Estimated by a model fitted to DFT

When the Li-H pair (Li_i–H_i) in cubic diamond (C) is calculated with estimated HSE06 hybrid DFT, the pairing energy (isolated defects minus complex) for neutral pair from neutral constituents is 3.76 eV.
When the Nb-Ag pair (Nb_Hf–Ag_Hf) in Hf1 O2 [Pca21] is calculated with ML-predicted HSE06 hybrid DFT, the pairing energy (isolated defects minus complex) for Fermi energy at the conduction band edge is -1.23 eV.
When the Si-As pair (Si_In–As_In) in zinc-blende InP [F-43m] is calculated with ML-predicted HSE06 hybrid DFT (remark: shallow levels aren't counted), the trap level E_t − E_v (2+/+) is 0.54 eV.
We ran surrogate HSE06 hybrid DFT on the Na-Si pair (Na_i–Si_Be) in wurtzite BeO (remark: shallow levels aren't counted) and found that its trap level E_t − E_v (-/2-) is 8.46 eV.
When the F-Be pair (F_i–Be_Ga) in monoclinic Ga2O3 is calculated with ML-estimated HSE06 hybrid DFT, the pairing energy (isolated defects minus complex) for (Be_Ga–F_i)^- from Be_Ga^- + F_i^0 is 0.62 eV.
We ran estimated HSE06 hybrid DFT on the Li-vacancy pair (Li_i–v_Al) in wurtzite AlN [P63mc] (remark: shallow levels aren't counted) and found that its trap level E_t − E_v (0/-) is 1.65 eV.
We ran estimated HSE06 hybrid DFT on P on Zr's site next to Sb on Zr's site in monoclinic ZrO2 [P21/c] and found that its pairing energy (isolated defects minus complex) for (P_Zr–Sb_Zr)^4- from P_Zr^3- + Sb_Zr^- is 0.02 eV.
When the Y-Fe pair (Y_B–Fe_B) in h-BN [P63/mmc] is calculated with estimated HSE06 hybrid DFT (remark: shallow levels aren't counted), the trap depth E_c − E_t (+/0) is 4.2 eV.
When Mn migration by the interstitial mechanism in LaAlO3 [R-3c] (rhombohedral, charge 0) is calculated with ML-predicted r2SCAN meta-GGA, the migration barrier is 1.24 eV.
When the Li-Sb pair (Li_i–Sb_Si) in c-Si is calculated with ML-predicted HSE06 hybrid DFT, the pairing energy (isolated defects minus complex) for (Sb_Si–Li_i)^2+ from Sb_Si^+ + Li_i^+ is -0.4 eV.
When the Si-Ga pair (Si_La–Ga_La) in hexagonal La2O3 is calculated with ML-estimated HSE06 hybrid DFT, the pairing energy (isolated defects minus complex) for (Ga_La–Si_La)^3- from Ga_La^2- + Si_La^- is 0.44 eV.
We ran ML-estimated HSE06 hybrid DFT on the Lu-B pair (Lu_Ga–B_Ga) in wurtzite GaN [P63mc] and found that its pairing energy (isolated defects minus complex) for neutral pair from neutral constituents is 0.3 eV.
We ran ML-estimated HSE06 hybrid DFT on B on Zn's site next to Cl on O's site in wurtzite ZnO and found that its pairing energy (isolated defects minus complex) for (B_Zn–Cl_O)^2+ from B_Zn^+ + Cl_O^+ is -0.3 eV.
When diffusion of the Ti_B-v_B complex in zinc-blende BAs (charge state -1) is calculated with ML-r2SCAN meta-GGA, the migration barrier is 3.58 eV.
When C on Ce's site next to Zn on Ce's site in ceria (CeO2) [Fm-3m] is calculated with ML-HSE06 hybrid DFT, the pairing energy (isolated defects minus complex) for (C_Ce–Zn_Ce)^4- from C_Ce^2- + Zn_Ce^2- is 0.35 eV.
We ran ML-predicted HSE06 hybrid DFT on the Y-Ba pair (Y_Ga–Ba_Zn) in Ga1 In1 O4 Zn1 [P2/m] (ordered alloy structure) (remark: shallow levels aren't counted) and found that its trap level E_t − E_v (+/0) is 0.5 eV.
We ran surrogate HSE06 hybrid DFT on the Cd-B pair (Cd_Si–B_Si) in alpha-quartz SiO2 [P3221] and found that its pairing energy (isolated defects minus complex) for (B_Si–Cd_Si)^0 from B_Si^0 + Cd_Si^0 is 1.72 eV.
We ran ML-HSE06 hybrid DFT on Mg on Si's site next to interstitial C in beta-Si3N4 [P63/m] and found that its pairing energy (isolated defects minus complex) for neutral pair from neutral constituents is 4.42 eV.
We ran ML-estimated HSE06 hybrid DFT on the Fe-Se pair (Fe_i–Se_O) in anatase (TiO2) and found that its pairing energy (isolated defects minus complex) for (Se_O–Fe_i)^8+ from Se_O^6+ + Fe_i^2+ is -1.04 eV.
We ran surrogate HSE06 hybrid DFT on the Sb-Ni pair (Sb_Si–Ni_Ge) in zinc-blende Si0.5Ge0.5 (ordered alloy structure) and found that its pairing energy (isolated defects minus complex) for (Ni_Ge–Sb_Si)^- from Ni_Ge^2- + Sb_Si^+ is 1.03 eV.
We ran ML-estimated HSE06 hybrid DFT on Si on As's site next to interstitial Cl in zinc-blende GaAs [F-43m] and found that its pairing energy (isolated defects minus complex) for neutral pair from neutral constituents is 1.56 eV.
When As on O's site next to interstitial O in α-Al2O3 [R-3c] is calculated with ML-estimated HSE06 hybrid DFT (remark: shallow levels aren't counted), the trap level E_t − E_v (2+/+) is 2.11 eV.
When Mg on Si's site next to Sb on C's site in 3C-SiC [F-43m] is calculated with surrogate HSE06 hybrid DFT (remark: shallow levels aren't counted), the trap level E_t − E_v (0/-) is 0.98 eV.
We ran ML-estimated HSE06 hybrid DFT on the Cu-O pair (Cu_i–O_Se) in 2H-WSe2 and found that its pairing energy (isolated defects minus complex) for (O_Se–Cu_i)^+ from O_Se^0 + Cu_i^+ is 0.06 eV.